formula; functional; remark; result
film of Ag2BaGeS4(110) [I-42m] on BaSnO3(110) [Pm-3m], lattice match 3; ML-r2SCAN+rVV10 with HSE06 band edges; -; band offset VBM(Ag2BaGeS4) − VBM(BaSnO3) 2.7 eV
film of PbZrO3(001) [Pbam] on CuInS2(110) [I-42d]; ML-r2SCAN+rVV10 with HSE06 band edges; -; band offset VBM(PbZrO3) − VBM(CuInS2) -1.5 eV
film of BaSiN2(010) [Cmce] on Ba3Nb2O8(0001) [R-3m]; ML-r2SCAN+rVV10 with HSE06 band edges; -; band offset VBM(BaSiN2) − VBM(Ba3Nb2O8) 3.3 eV
film of Bi2Al4O9(001) [Pbam] on MoO3(100) [Pnma]; ML-r2SCAN+rVV10 with HSE06 band edges; -; band offset VBM(Bi2Al4O9) − VBM(MoO3) 2.2 eV
film of GaSe(0001) [P-6m2] on Cu2O(110) [Pn-3m]; ML-r2SCAN+rVV10 with HSE06 band edges; -; band offset VBM(GaSe) − VBM(Cu2O) -0.8 eV
film of NaCl(100) [Fm-3m] on Sb2Se3(100) [Pnma]; ML-r2SCAN+rVV10 with HSE06 band edges; -; band offset VBM(NaCl) − VBM(Sb2Se3) -2.2 eV
film of Sb2AsS2(20-1) [C2/m] on BN(0001) [P63/mmc]; ML-r2SCAN+rVV10 with HSE06 band edges; -; band offset VBM(Sb2AsS2) − VBM(BN) 2.4 eV
film of Zn3P2(100) [P42/nmc] on K2Se3(110) [Cmc21]; ML-r2SCAN+rVV10 with HSE06 band edges; -; band offset VBM(Zn3P2) − VBM(K2Se3) 0.8 eV
film of Ba2ZnO3(010) [C2/c] on InSe(0001) [P-6m2]; ML-r2SCAN+rVV10 with HSE06 band edges; -; band offset VBM(Ba2ZnO3) − VBM(InSe) 0.6 eV
film of WO3(001) [P4/nmm] on NaH(100) [Fm-3m]; ML-r2SCAN+rVV10 with HSE06 band edges; -; band offset VBM(WO3) − VBM(NaH) -1.9 eV
film of MgBr2(0001) [P-3m1] on GeO2(100) [P42/mnm], lattice match 2; ML-r2SCAN+rVV10 with HSE06 band edges; -; band offset VBM(MgBr2) − VBM(GeO2) 1.8 eV
film of FeP2(101) [Pnnm] on Gd3BiO3(100) [C2/m]; ML-r2SCAN+rVV10 with HSE06 band edges; 4f levels left out; band offset VBM(FeP2) − VBM(Gd3BiO3) -1.3 eV
film of ZrSe2(0001) [P-3m1] on 6H SiC(0001)B; ML-r2SCAN+rVV10 with HSE06 band edges; -; band offset VBM(ZrSe2) − VBM(SiC) 0.3 eV
film of K2Pt(110) [Fm-3m] on ZnSe2(110) [Pa-3]; ML-r2SCAN+rVV10 with HSE06 band edges; -; band offset VBM(K2Pt) − VBM(ZnSe2) -0.3 eV
P-3m1 Ba3MgNb2O9(0001) on Pm-3m TlBr(110); ML-r2SCAN+rVV10 with HSE06 band edges; -; band offset VBM(Ba3MgNb2O9) − VBM(TlBr) -1.1 eV
film of LiCl(100) [Fm-3m] on KMgH3(110) [Pm-3m]; ML-r2SCAN+rVV10 with HSE06 band edges; -; band offset VBM(LiCl) − VBM(KMgH3) -2.0 eV